According to ML-r2SCAN, MgB2 (space group P6/mmm) has an electrical resistivity at 300 K of 6.9 uOhm cm. According to ML-HSE06, AlAsCuGeSiZn3 (space group P1) has an estimated band gap Eg of 0.00 eV. According to ML-r2SCAN, the scandium diboride/H-terminated diamond(111) interface has an interface energy of 1.29 J/m^2. According to ML-r2SCAN+rVV10, tin monosulfide monolayer contacted by cobalt disilicide (111) has a rigid work of separation of 0.79 J/m^2. At the ML-r2SCAN+rVV10 level, a-ZrO2–La2O3–SiO2 (75.9 mol% ZrO2, 14.9 mol% La2O3, 9.2 mol% SiO2) (remark: a learned potential made the glass) shows a formation energy of -3.66 eV per atom. At the ML-r2SCAN level, the gadolinium diboride/aluminum arsenide (001) interface shows an interface energy of 0.28 J/m^2. At the ML-r2SCAN+rVV10 level, zirconium trisulfide monolayer contacted by magnesium(0001) shows a rigid work of separation of 2.63 J/m^2. At the ML-r2SCAN+rVV10 with HSE06 band edges level, a copper(111)/orthorhombic perovskite-type calcium zirconate (001) stack shows an n-type Schottky barrier height of 1.91 eV. According to ML-r2SCAN+rVV10 on a learned potential's paths, Sc interstitial migration in Co12Mg6P5Sc (space group C2/m) (path: the easiest) has a migration barrier of 1.07 eV. According to ML-PBEsol, a (211)-oriented surface of FeNb (space group Pm-3m) has a work function of 3.94 eV. According to ML-r2SCAN, quasi-harmonic to first order, FeO6P2Rb2 (space group C2/m) has a mean linear thermal expansion coefficient at 300 K from r2SCAN of 18.6 ppm/°C. According to an ML model of a learned potential, a-SiO2–Al2O3–TiO2–MgO (75.4 mol% SiO2, 14.3 mol% Al2O3, 5.7 mol% TiO2, 4.6 mol% MgO) has a dens. of 2.33 g/cc. According to an ML model of the study of a defect (r2SCAN, against HSE06's band edges), interstitial H in Ca3SnO (space group Pm-3m) (remark: further charges may be stable) has a defect formation energy at mid-gap under the most favorable growth conditions of 1.39 eV. At the ML-HSE06 level, a vanadium-for-Ti substitution in As2O7Ti (space group C2/c) (remark: further charges may be stable) shows an acceptor ionization energy (0/−1) of 2.92 eV. According to ML-r2SCAN, a (100)-oriented surface of Ni9RhRuZn (space group C2/m) has a specific surface energy of 2.25 J/m^2. According to ML-r2SCAN, the (201) surface of TiCoAl2 (space group P4/mmm) has a specific surface energy of 2.11 J/m^2. According to ML-r2SCAN+rVV10 with HSE06 band edges, R-3m LiPb(11-20) on P-3m1 MgO2H2(0001) (remark: this method failed a lab check) has an n-type Schottky barrier height of 3.01 eV. According to ML-r2SCAN with HSE06 band edges, a Gd(Zn) center in SSe2Zn3 (space group Cc) (in the growth that favours it most) (remark: further charges may be stable) has a midgap formation energy of 1.06 eV. According to ML-r2SCAN, HIr6Mn2Ni2Rh (space group R-3m) has a plasma frequency of 4.01 eV. According to ML-r2SCAN, a-Mo75Ti12Mg9N4 (at.%) (remark: a learned potential made the glass) has a dens. of 8.41 g/cc. According to an ML model of a dielectric-dependent hybrid+SOC, the BiAlO3/K0.5Ag0.5Ta0.75Sb0.25O3 heterojunction on K0.5Ag0.5Ta0.75Sb0.25O3(001) (remark: this method failed a lab check) has a band offset CBM(K0.5Ag0.5Ta0.75Sb0.25O3) − CBM(BiAlO3) of 0.63 eV. According to ML-r2SCAN, the gadolinium hexaboride/AlGaN2(000-1) interface has an interface energy of 1.19 J/m^2. According to ML-r2SCAN+rVV10, a ruthenium aluminide (110)/rutile-type magnesium fluoride (110) stack (remark: this method failed a lab check) has a work of separation of 0.58 J/m^2. At the ML-HSE06+SOC level, the aluminum arsenide/AlxGa1−xAs (x = 0.3125) heterojunction on GaAs(001) (remark: this method failed a lab check) shows a band offset VBM(AlAs) − VBM(Al0.3125Ga0.6875As) of -0.41 eV.